Surrogate-model predictions

ML-HSE06 predicts that Sn at a Hf site beside Mg substituting for Hf in polar orthorhombic HfO2 has a fixed-charge binding energy (q = 0) of 0.42 eV.